Ba2MgAs2 [No. 36] by ML-HSEsol (remark: without LO-TO splitting) → top zone-centre optical mode 252 cm⁻¹
MgIr2S4 [C2/m] by ML-r2SCAN+rVV10 (remark: without LO-TO splitting) → top zone-centre optical mode 408 cm⁻¹
C17H13FO4S [No. 2] by ML-r2SCANh (remark: without LO-TO splitting) → top zone-centre optical mode 3173 cm⁻¹
Hf3Mn3V8O23 [No. 14] by ML-r2SCAN+U (remark: without LO-TO splitting) → top zone-centre optical mode 746 cm⁻¹
CaYRh2As2 [No. 164] by ML-r2SCAN (remark: without LO-TO splitting) → top zone-centre optical mode 253 cm⁻¹
NaPbVF6 [No. 163] by ML-r2SCAN+U+rVV10 (remark: without LO-TO splitting) → top zone-centre optical mode 539 cm⁻¹
SrCaMg2H8 [No. 36] by ML-r2SCAN (remark: without LO-TO splitting) → top zone-centre optical mode 1457 cm⁻¹
CaAgCoF6 [Pc] by ML-r2SCAN+U (remark: without LO-TO splitting) → top zone-centre optical mode 533 cm⁻¹
LiCuHgGeS4 [No. 82] by ML-r2SCAN (remark: without LO-TO splitting) → top zone-centre optical mode 399 cm⁻¹
CoAl3 [No. 139] by ML-r2SCAN (remark: without LO-TO splitting) → top zone-centre optical mode 423 cm⁻¹
Rb2CePuS4 [No. 10] by ML-r2SCAN (remark: without LO-TO splitting) → top zone-centre optical mode 267 cm⁻¹
CoNi6Sb [No. 2] by ML-r2SCAN (remark: without LO-TO splitting) → top zone-centre optical mode 283 cm⁻¹
Er3O4Br [No. 63] by ML-r2SCAN (remark: without LO-TO splitting) → top zone-centre optical mode 626 cm⁻¹
Cs3Na2SnAs3 [Cmce] by ML-r2SCAN+rVV10 (remark: without LO-TO splitting) → top zone-centre optical mode 233 cm⁻¹
RbAuO(SiO4) [P212121] by ML-r2SCAN+U (remark: without LO-TO splitting) → top zone-centre optical mode 1060 cm⁻¹
Sr2Al3Bi3Ru2 [No. 146] by ML-r2SCAN (remark: without LO-TO splitting) → top zone-centre optical mode 315 cm⁻¹